Predictions of a model fitted to DFT for known or invented materials.

ML-r²SCAN+rVV10 run on InAs (110) on top of Si (111) (remark: this method failed a lab check) finished: work of separation = 1.8 J/m²
ML-r2SCAN meta-GGA run on GdScAg₂C₄O₁₂ in #15 finished: estimated band gap = 3.3 eV
ML-r2SCAN meta-GGA run on VRu/a-HfSiO₄ interface, interfacial oxygen 4.5 nm⁻² (remark: a learned potential made the glass; this method failed a lab check) finished: effective work function = 4.8 eV
ML-r²SCAN+rVV10 run on C₁₄H₁₈I₂N₂ in #14 finished: estimated band gap = 2.8 eV
ML-GW (G0W0 from HSE06) run on CuCdGaS₃ in #8 finished: estimated band gap = 1.5 eV
ML-r2SCAN meta-GGA run on Hf₉Sc₉Zn₂Si₉N₅ in #10, (1 0 0) face finished: work function = 3.9 eV
ML-r²SCAN+rVV10 run on Na4RaSb2 in R-3m finished: shear modulus = 16 GPa
ML-r²SCAN+rVV10 with HSE06 band edges run on R-3m CdCN2(11-20) on P63/mmc MoSe2(0001), fit 2 finished: valence offset (film less substrate) = 0.1 eV